Approximate values: calculated results with some random noise added.

According to approximate hybrid DFT (HSE06), the (+1/0) charge transition level above the VBM for a vanadium-for-Si substitution adjacent to a Sc-for-Si substitution in 4H-SiC (P6₃mc, No. 186) equals about -0.3 eV.
Our approximate hybrid DFT (HSE06) estimate of the pair binding energy (Sb(Si)⁺¹ + V(Si)⁰ → (Sb(Si)–V(Si))⁺¹, positive = bound) for the Sb–vacancy pair (E center) (V(Si)–Sb(Si)) in Si is about 0.82 eV.
Modelling migration of the Nb(Cu)–V(Cu) pair in Cu with approximate DFT (r2SCAN), one finds that the energy of the highest-lying transition state in which the impurity atom moves is 0.45 eV.
Estimated dopant energy in bulk In₀.₂₅Ga₀.₇₅N relative to bulk GaN for beryllium substituted for gallium or indium at the interface between In₀.₂₅Ga₀.₇₅N and the GaN(0001) substrate (at a coverage of 2.85 × 10¹⁴ atoms cm⁻²) (approximate DFT (r2SCAN)): about -0.40 eV.
We report the approximate hybrid DFT (HSE06) pair binding energy (neutral defects, positive = bound) for a Sn–Ge defect pair (Sn(Si)–Ge(Si)) in Si as 0.03 eV.
Checked the approximate hybrid DFT (HSE06) pair binding energy (neutral defects, positive = bound) for a H–Si defect pair (Hᵢ–Si(Sb)) in GaSb and got 1.27 eV.
In this work, the dopant segregation energy referenced to the bulk for the boron impurity occupying silicon site 2 in plane 5, surrounded by 4 Si, at an amorphous Ti₀.₅₀Si₀.₅₀ contact on silicon (sample 5) at the approximate HSE06+SOC level is -0.83 eV.
The approximate DFT (r2SCAN) prediction for the (+1/0) charge transition level above the VBM of a Ti–Mg defect pair (Ti(Hf)–Mg(Hf)) in polar orthorhombic HfO₂ (Pca2₁, No. 29) (remark: the host may rearrange around Mg_Hf–Ti_Hf(+1); a lower state of Mg_Hf–Ti_Hf(+1) may be missing; the host may rearrange around Mg_Hf–Ti_Hf(0)) is about -0.02 eV.
Within approximate DFT (r2SCAN), the substitutional impurity energy in the second atomic plane of silicon, referenced to the principal interface site for a substitutional In impurity (Ge or Si site) at the Ge-on-Si(001) interface (at a coverage of 1.69 × 10¹⁴ atoms cm⁻²) comes to 0.39 eV.
The value we adopt for the approximate r2SCAN (VASP, relaxed) electron injection barrier shift of the antimony impurity occupying silicon site 1 in plane 4, surrounded by 4 Si, at an amorphous Ti₀.₅₀Si₀.₅₀ contact on silicon (sample 17) is about -0.56 eV.
